A fitted model's guesses for materials that may not exist:

According to ML-r²SCAN+rVV10 with HSE06 band edges, Pb(111) on TiO2(100) (rutile structure) has an electron barrier of 0.31 eV.